Ge/AlAs0.0625P0.9375 heterostructure (substrate: GaAs(110)); ML-HSE06 with spin–orbit coupling (remark: this method failed a lab check); VBM of the first layer relative to the second layer: 1.56 eV
GaSb/In0.4375Al0.5625As0.875Sb0.125 heterostructure (substrate: InP(001)); ML-HSE06 with spin–orbit coupling (remark: this method failed a lab check); VBM of the first layer relative to the second layer: 0.98 eV
Al0.3125Ga0.6875As/Al0.875Ga0.125As heterostructure (substrate: GaAs(110)); ML-HSE06 with spin–orbit coupling (remark: this method failed a lab check); VBM of the first layer relative to the second layer: 0.33 eV
Zn0.375Mg0.625Se/In0.25Al0.25Ga0.5Sb heterostructure (substrate: GaSb(001)); ML-HSE06 with spin–orbit coupling (remark: this method failed a lab check); VBM of the first layer relative to the second layer: -1.89 eV
Al0.75Ga0.25P/AlAs0.8125P0.1875 heterostructure (substrate: GaP(110)); ML-HSE06 with spin–orbit coupling (remark: this method failed a lab check); VBM of the first layer relative to the second layer: -0.50 eV
Si0.28125Ge0.71875/Si0.125Ge0.875 heterostructure (substrate: Si0.75Ge0.25(001)); ML-HSE06 with spin–orbit coupling (remark: this method failed a lab check); VBM of the first layer relative to the second layer: -0.17 eV
Si0.59375Ge0.40625/Zn0.5625Cd0.4375S heterostructure (substrate: Si0.375Ge0.625(001)); ML-HSE06 with spin–orbit coupling (remark: this method failed a lab check); VBM of the first layer relative to the second layer: 1.55 eV
In0.0625Ga0.9375As/MgS heterostructure (substrate: InP(001)); ML-HSE06 with spin–orbit coupling (remark: this method failed a lab check); VBM of the first layer relative to the second layer: 2.36 eV
GaAs/AlP0.8125Sb0.1875 heterostructure (substrate: Ge(110)); ML-HSE06 with spin–orbit coupling (remark: this method failed a lab check); VBM of the first layer relative to the second layer: 0.46 eV
Al0.375Ga0.625As/Zn0.8125Cd0.1875Se heterostructure (substrate: GaAs(001)); ML-HSE06 with spin–orbit coupling (remark: this method failed a lab check); VBM of the first layer relative to the second layer: 0.67 eV
Zn0.5625Cd0.4375S/In0.375Al0.625P heterostructure (substrate: GaAs(110)); ML-HSE06 with spin–orbit coupling (remark: this method failed a lab check); VBM of the first layer relative to the second layer: -0.80 eV
In0.125Al0.5625Ga0.3125N/AlP heterostructure (substrate: GaN(10−10)); ML-HSE06 with spin–orbit coupling (remark: this method failed a lab check); VBM of the first layer relative to the second layer: -0.45 eV
Si0.25Ge0.75/Si0.65625Ge0.34375 heterostructure (substrate: Si0.6875Ge0.3125(001)); ML-HSE06 with spin–orbit coupling (remark: this method failed a lab check); VBM of the first layer relative to the second layer: 0.43 eV
In0.0625Al0.9375As0.6875P0.3125/MgS heterostructure (substrate: GaAs(001)); ML-HSE06 with spin–orbit coupling (remark: this method failed a lab check); VBM of the first layer relative to the second layer: 2.18 eV
AlSb/In0.125Ga0.875Sb heterostructure (substrate: In0.9375Ga0.0625As(110)); ML-HSE06 with spin–orbit coupling (remark: this method failed a lab check); VBM of the first layer relative to the second layer: -0.49 eV
Si0.0625Ge0.9375/Ge heterostructure (substrate: Si0.5Ge0.5(001)); ML-HSE06 with spin–orbit coupling (remark: this method failed a lab check); VBM of the first layer relative to the second layer: -0.07 eV
In0.4375Ga0.5625As/In0.9375Ga0.0625P heterostructure (substrate: InP(110)); ML-HSE06 with spin–orbit coupling (remark: this method failed a lab check); VBM of the first layer relative to the second layer: 0.45 eV
Zn0.625Cd0.375S0.625Se0.375/In0.5Al0.5P on Ge(001); ML-HSE06 with spin–orbit coupling (remark: this method failed a lab check); VBM of the first layer relative to the second layer: -0.46 eV
Ge/Si0.46875Ge0.53125 heterostructure (substrate: Si0.25Ge0.75(001)); ML-HSE06 with spin–orbit coupling (remark: this method failed a lab check); VBM of the first layer relative to the second layer: 0.40 eV
Al0.8125Ga0.1875As0.75P0.25/AlAs heterostructure (substrate: AlAs(001)); ML-HSE06 with spin–orbit coupling (remark: this method failed a lab check); VBM of the first layer relative to the second layer: 0.04 eV
Al0.0625Ga0.9375P/AlAs heterostructure (substrate: GaAs(001)); ML-HSE06 with spin–orbit coupling (remark: this method failed a lab check); VBM of the first layer relative to the second layer: 0.26 eV
Zn0.0625Cd0.0625Mg0.875S/GaP0.75Sb0.25 heterostructure (substrate: GaAs(001)); ML-HSE06 with spin–orbit coupling (remark: this method failed a lab check); VBM of the first layer relative to the second layer: -2.31 eV
Zn0.5625Cd0.4375Se/In0.625Ga0.375P heterostructure (substrate: Zn0.625Cd0.375Se(001)); ML-HSE06 with spin–orbit coupling (remark: this method failed a lab check); VBM of the first layer relative to the second layer: -0.43 eV
In0.8125Ga0.1875As/In0.5Al0.5As0.75Sb0.25 heterostructure (substrate: InP(001)); ML-HSE06 with spin–orbit coupling (remark: this method failed a lab check); VBM of the first layer relative to the second layer: -0.02 eV